{"compound": "Zn3In6Ge3Bi2O21", "space_group": "R3, No. 146", "method": "ML-r2SCAN", "hole effective mass m_h* [m_e]": 5.7}
{"compound": "cubic V3Sn (100)/orthorhombic Ta5B6 (010) stack", "method": "ML-r2SCAN+rVV10", "remark": "this method failed a lab check", "work of separation [J/m²]": 4.91}